Estimates, from a fitted model

Columns: ML-estimated elastic constant C13 [GPa]; ML-estimated linear thermal expansion coefficient [10⁻⁶/K]; ML-estimated bulk modulus [GPa]; ML-estimated total thermal conductivity [W/(m K)]; ML-estimated ΔH_f [eV/atom]
HgIn4Se7 | 23 9.4 33.0 1.04 -0.57
CrCO<sub>3</sub> | 90 10.1 125 9.6 -1.9
H<sub>6</sub>CdO<sub>4</sub> | 22 20.1 32.4 2.70 -1.1
Ca<sub>2</sub>La<sub>2</sub>GeO<sub>7</sub> | 71 10.3 117 1.93 -3.3
SrNi<sub>5</sub> | 80 13.3 118 35.6 -0.09
Mg2ScNi3Hg | 66 14.8 99 36.7 -0.34
RbKTeO<sub>4</sub> | 21 26.5 36.5 1.52 -1.7
LaNO3 | 48 18.9 65 2.22 -2.0
CrGa<sub>2</sub>P<sub>6</sub>CO<sub>21</sub> | 29 10.4 47.7 3.13 -2.3
LiGa<sub>2</sub> | 38 22.5 51 32.6 -0.25
MnCl<sub>4</sub> | 7.3 29.1 12.5 1.53 -1.0
Ni<sub>2</sub>Pd | 150 13.3 183 110 -0.03
Ru<sub>0.85</sub>Ta<sub>0.15</sub>O<sub>2</sub> | 200 6.1 260 8.3 -1.4
Pb<sub>0.5</sub>Zn<sub>0.5</sub>O | 43 12.4 66 2.01 -1.3
Fe<sub>0.96</sub>Mn<sub>0.04</sub> | 130 12.1 155 49.6 0.02
Ce<sub>0.97</sub>Gd<sub>0.03</sub>Te<sub>1.85</sub> | 26 15.4 59 4.37 -1.5
tetragonal ordered Sn<sub>0.5</sub>Ge<sub>0.5</sub>O<sub>2</sub> (I4<sub>1</sub>/amd) | 140 4.2 203 29.2 -2.0
hexagonal MgS<sub>2</sub> (P6<sub>3</sub>/mmc) | 32 12.4 67 4.72 -1.2
P<sub>0.94</sub>Sb<sub>0.06</sub> | 18 9.7 27.3 7.4 -0.02
Ba3La3Al5O15 | 90 10.3 144 3.96 -3.6